# Predictions of a model fitted to DFT for known or invented materials (not calculations)

When Fm-3m BaTe(100) with a F-43m ZnTe(110) overlayer is calculated with ML-r2SCAN+rVV10 with HSE06 band edges, the valence band lineup (ZnTe measured from BaTe) is 0.21 eV. When I-42m Ag2ZnSnS4(110) with a Fm-3m NaBr(100) overlayer, coincidence cell 2 is calculated with ML-r2SCAN+rVV10 with HSE06 band edges, the valence band lineup (NaBr measured from Ag2ZnSnS4) is -1.31 eV. When F-43m SiC(110) with an I4_1/a BaWO4(001) overlayer is calculated with ML-r2SCAN+rVV10 with HSE06 band edges, the valence band lineup (BaWO4 measured from SiC) is -3.22 eV. We ran ML-r2SCAN+rVV10 with HSE06 band edges on Fd-3m Ge(100) with a F-43m AlP(100) overlayer and found that its valence band lineup (AlP measured from Ge) is -1.73 eV. We ran ML-r2SCAN+rVV10 with HSE06 band edges on R-3m RbSmO2(10-14) with a P6_3/mmc GaS(0001) overlayer (remark: 4f levels left out) and found that its valence band lineup (GaS measured from RbSmO2) is -0.88 eV. When Fm-3m NaI(100) on P-3m1 SnS2(0001) is calculated with ML-r2SCAN+rVV10 with HSE06 band edges, the valence band lineup (NaI measured from SnS2) is 1.14 eV. When Fm-3m LiF(100) with an I-42m Cu2ZnSiTe4(001) overlayer is calculated with ML-r2SCAN+rVV10 with HSE06 band edges, the valence band lineup (Cu2ZnSiTe4 measured from LiF) is 5.40 eV. We ran ML-r2SCAN+rVV10 with HSE06 band edges on I4_1/a SrWO4(101) with a Fm-3m CaF2(111) overlayer and found that its valence band lineup (CaF2 measured from SrWO4) is -2.27 eV. When R-3 BaSnF6(01-12) with a Pnma YAlO3(100) overlayer is calculated with ML-r2SCAN+rVV10 with HSE06 band edges, the valence band lineup (YAlO3 measured from BaSnF6) is 3.31 eV. When Cmc2_1 Si2N2O(010) with a P-3m1 CaMg2As2(0001) overlayer is calculated with ML-r2SCAN+rVV10 with HSE06 band edges, the valence band lineup (CaMg2As2 measured from Si2N2O) is 2.28 eV. We ran ML-r2SCAN+rVV10 with HSE06 band edges on P6_3mc InN(0001)A with a P-3m1 SrZn2As2(0001) overlayer and found that its valence band lineup (SrZn2As2 measured from InN) is 1.08 eV. When P6_3/mmc WS2(0001) with a Fd-3m Si(111) overlayer is calculated with ML-r2SCAN+rVV10 with HSE06 band edges, the valence band lineup (Si measured from WS2) is 0.11 eV. When F-43m CuCl(111)A with a Pnma Na2S5(110) overlayer is calculated with ML-r2SCAN+rVV10 with HSE06 band edges, the valence band lineup (Na2S5 measured from CuCl) is -0.66 eV. We ran ML-r2SCAN+rVV10 with HSE06 band edges on F-43m TaRuSb(110) on Fm-3m NaBr(100) and found that its valence band lineup (TaRuSb measured from NaBr) is 3.63 eV. We ran ML-r2SCAN+rVV10 with HSE06 band edges on P6_3/mmc WSe2(0001) with a F-43m TiNiSn(100) overlayer and found that its valence band lineup (TiNiSn measured from WSe2) is 0.40 eV. When P4/nmm SmSF(001) with a R-3m AgScO2(0001) overlayer is calculated with ML-r2SCAN+rVV10 with HSE06 band edges (remark: 4f levels left out), the valence band lineup (AgScO2 measured from SmSF) is 1.64 eV.